ML estimates for real and hypothetical materials (not simulated directly):

Calculations on ordered Hg₀.₂₅Cd₀.₇₅ in C2, no. 5 with ML-r²SCAN yield a plasmonic figure of merit −ε′/ε″ at 633 nm of 1.09.
With ML-r²SCAN, we obtain for Hf₆YGe₂ in P6̄2m, no. 189 a best-axis ρλ of 14.5 ×10⁻¹⁶ Ω m².
With ML-r2SCAN+rVV10, we obtain for La₃Pd₂Sb₄ in C2/m, no. 12 an energy of formation including the spin-orbit interaction of -1.11 eV atom⁻¹.
With ML-r²SCAN, we obtain for Nb₈Mn in I4/mmm, no. 139 an ε_2^inter(5 eV) of 17.1.